These calculated values have been blurred a little, so none is exact

[approximate HSE06] monoclinic HfO2, La_Hf substitutional defect directly beside Sn at a site normally held by Hf: ε(0/-1) referenced to the valence band edge = 0.75 eV
[approximate HSE06] wurtzite GaN in P63mc, substitutional C on the N sublattice: transition level above valence band (+1/0) = -0.22 eV